At the ML-r²SCAN+rVV10 with HSE06 band edges level, interstitial Li (Liᵢ) in tetragonal vanadyl arsenate (P4/n) (remark: further charges may be stable) shows an ε(+/0) − E_v of 2.58 eV. At the ML-DFT-HSE06 level, an O interstitial (Oᵢ) in monoclinic Sc₂ZrO₅ (scandium zirconium oxide) (Cc) (remark: further charges may be stable) shows an ε(+/0) − E_v of 0.92 eV.